{"formula": "potassium thallium beryllium sulfide (KTlBeS3)", "sg": "C2/m, monoclinic", "xc": "ML-r²SCAN+rVV10, without spin-orbit coupling, over all directions", "electron effective mass [m₀]": 0.51}